Machine-learning estimates, not calculations

We ran estimated r2SCAN+rVV10 on a film of rhombohedral MoB2(10-11) on W(110) (Im-3m) and found that its separation work is 6.5 J/m².
We ran estimated r2SCAN+rVV10 on PbWO4(001) with a Ca(001) overlayer (remark: this method failed a lab check: a work of adhesion's change between two substrates) and found that its ideal work of separation (W_sep) is 1.47 J/m².
When I4/mcm Mo5Ge3(100) on P63/m Nb3Se4(10-10) is calculated with estimated r2SCAN+rVV10, the separation work is 1.67 J/m².
When a film of monoclinic Bi2O3(010) on cubic HfO2(110) is calculated with estimated r2SCAN+rVV10, the separation work is 0.86 J/m².
When a film of trigonal Sb2Te(0001) on W(111) (Im-3m) is calculated with estimated r2SCAN+rVV10, the separation work is 2.96 J/m².
When a film of cubic Co2MnSn(110) on hexagonal Ti3Se4(10-10) is calculated with estimated r2SCAN+rVV10, the separation work is 1.73 J/m².
When a film of orthorhombic PdGe(011) on cubic Al(111) is calculated with estimated r2SCAN+rVV10, the separation work is 1.78 J/m².
When a film of cubic V(111) on cubic Fe(100) is calculated with estimated r2SCAN+rVV10, the separation work is 5.39 J/m².